ML-r2SCAN predicts that KNaTaMoO6 (P4bm) has a phonon-limited resistivity at 300 K of 24.7 μΩ cm.

ML-PBEsol + spin-orbit coupling gives Sr2In9Sn4Pt (Cmcm) a phonon-limited resistivity at 300 K of 60 μΩ cm.

ML-PBEsol gives Ti3TlO (R3m) a phonon-limited resistivity at 300 K of 72 μΩ cm.

ML-r2SCAN predicts that Li14Sc3Nb6O24 (I4/mmm) has a phonon-limited resistivity at 300 K of 59 μΩ cm.

ML-PBEsol + spin-orbit coupling gives TiTe2 (R-3m) a phonon-limited resistivity at 300 K of 64 μΩ cm.

ML-PBEsol predicts that LaYAgIn (F-43m) has a phonon-limited resistivity at 300 K of 76 μΩ cm.

ML-PBEsol gives V9SiAg4Pd2Pt2 (R-3m) a phonon-limited resistivity at 300 K of 77 μΩ cm.

ML-r2SCAN predicts that Nb2CuGe4 (Cmcm) has a phonon-limited resistivity at 300 K of 49 μΩ cm.

ML-r2SCAN gives VCr3Cu2Bi4Au6 (P4_2/mmc) a phonon-limited resistivity at 300 K of 55 μΩ cm.

ML-r2SCAN predicts that Ga5Si8 (I-43m) has a phonon-limited resistivity at 300 K of 53 μΩ cm.

ML-PBEsol gives NdPtB4 (R3c) a phonon-limited resistivity at 300 K of 72 μΩ cm.

ML-r2SCAN predicts that ZrBeGe (I4_1/amd) has a phonon-limited resistivity at 300 K of 16.2 μΩ cm.